Estimated by a model fitted to DFT

estimated DFT-HSE06 run on periclase (magnesium oxide), sodium-carbon pair (Na_Mg–C_O) finished: binding energy (positive if they attract) (Fermi level at mid-gap) = 0.07 eV
ML-estimated DFT-HSE06 run on zinc-blende gallium arsenide in F-43m, #216, niobium-beryllium pair (Nb_Ga–Be_Ga) finished: binding energy (positive if they attract) (Be_Ga(-1) + Nb_Ga(+1) → Be_Ga–Nb_Ga(0)) = 0.3 eV
surrogate DFT-HSE06 run on wurtzite aluminum nitride, potassium-germanium pair (K_Al–Ge_Al) finished: binding energy (positive if they attract) (Ge_Al(+1) + K_Al(-2) → Ge_Al–K_Al(-1)) = 1.16 eV
ML-predicted DFT-HSE06 run on diamond-cubic germanium in Fd-3m, #227, indium-chlorine pair (In_Ge–Cl_Ge) finished: binding energy (positive if they attract) (between neutral defects) = 1.84 eV
ML-predicted DFT-HSE06 run on anatase TiO2 in I41/amd, Mg on Ti's site next to Te on O's site finished: binding energy (positive if they attract) (Mg_Ti(-2) + Te_O(+4) → Mg_Ti–Te_O(+2)) = 1.65 eV
estimated DFT-HSE06 run on 4H-silicon carbide in P63mc, #186, nitrogen-magnesium pair (N_i–Mg_Si) finished: binding energy (positive if they attract) (Mg_Si(-1) + N_i(+1) → Mg_Si–N_i(0)) = 2.12 eV
ML-predicted DFT-HSE06 run on cubic diamond (carbon), carbon-silicon pair (C_i–Si_C) finished: binding energy (positive if they attract) (Si_C(0) + C_i(0) → Si_C–C_i(0)) = 1.21 eV
ML-predicted DFT-HSE06 run on beta-silicon nitride, tin-boron pair (Sn_Si–B_Si) finished: binding energy (positive if they attract) (B_Si(0) + Sn_Si(0) → B_Si–Sn_Si(0)) = 0.32 eV
surrogate DFT-HSE06 run on corundum (alumina), tin-iodine pair (Sn_Al–I_O) finished: binding energy (positive if they attract) (Fermi level at mid-gap) = -0.27 eV
ML-DFT-HSE06 run on wurtzite GaN in P63mc, interstitial C next to interstitial Ga finished: binding energy (positive if they attract) (C_i(0) + Ga_i(+3) → C_i–Ga_i(+3)) = 1.46 eV
ML-estimated DFT-HSE06 run on InGaZnO4 in P2/m, P on O's site next to interstitial F, an ordered alloy finished: binding energy (positive if they attract) (P_O(-1) + F_i(-1) → P_O–F_i(-2)) = 0 eV
ML-predicted DFT-HSE06 run on ordered Hf0.5Zr0.5O2 in Pc, #7, lithium-indium pair (Li_i–In_Zr), an ordered alloy finished: binding energy (positive if they attract) (between neutral defects) = 4.99 eV
ML-DFT-HSE06 run on 2H-molybdenum disulfide, vacancy-hafnium pair (V_Mo–Hf_Mo) finished: binding energy (positive if they attract) (Fermi level at the conduction band's bottom) = -0.47 eV
ML-predicted DFT-HSE06 run on wurtzite ZnO in P63mc, Ni on Zn's site next to interstitial H finished: binding energy (positive if they attract) (between neutral defects) = 0.28 eV
ML-predicted DFT-HSE06 run on diamond cubic silicon, chromium-vacancy pair (Cr_i–V_Si) finished: binding energy (positive if they attract) (v_Si(0) + Cr_i(+1) → v_Si–Cr_i(+1)) = 2 eV
ML-predicted DFT-HSE06 run on rutile GeO2 in P42/mnm, vacancy of O next to interstitial Cl finished: binding energy (positive if they attract) (v_O(0) + Cl_i(+1) → v_O–Cl_i(+1)) = 2.1 eV
ML-estimated DFT-HSE06 run on c-boron arsenide, chromium-iodine pair (Cr_i–I_As) finished: binding energy (positive if they attract) (between neutral defects) = 0.63 eV
estimated DFT-HSE06 run on bixbyite In2O3 in Ia-3, La on In's site next to N on O's site finished: binding energy (positive if they attract) (between neutral defects) = -0.16 eV
ML-DFT-HSE06 run on beta-gallium oxide, nitrogen-hydrogen pair (N_i–H_i) finished: binding energy (positive if they attract) (H_i(+1) + N_i(-1) → H_i–N_i(0)) = 1.53 eV
ML-predicted DFT-HSE06 run on zinc-blende indium phosphide in F-43m, #216, zirconium-selenium pair (Zr_In–Se_P) finished: binding energy (positive if they attract) (between neutral defects) = -0.38 eV
surrogate DFT-HSE06 run on bromellite (beryllium oxide), vacancy-tungsten pair (V_O–W_Be) finished: binding energy (positive if they attract) (between neutral defects) = 3.24 eV
surrogate DFT-HSE06 run on m-hafnium oxide, copper-niobium pair (Cu_i–Nb_Hf) finished: binding energy (positive if they attract) (Nb_Hf(-1) + Cu_i(+1) → Nb_Hf–Cu_i(0)) = 0.75 eV
surrogate DFT-HSE06 run on hexagonal lanthanum oxide, vacancy-tellurium pair (V_O–Te_O) finished: binding energy (positive if they attract) (Te_O(+6) + v_O(+2) → Te_O–v_O(+8)) = -0.8 eV
ML-DFT-HSE06 run on low quartz (silica), hydrogen-sodium pair (H_i–Na_Si) finished: binding energy (positive if they attract) (Fermi level at mid-gap) = 4.19 eV